Estimated by a model fitted to DFT

Calculations on diffusion of C-site As via C vacancies in 4H-silicon carbide (P6<sub>3</sub>mc) (q=-1) with surrogate HSE06 yield a migration barrier of 4.16 eV.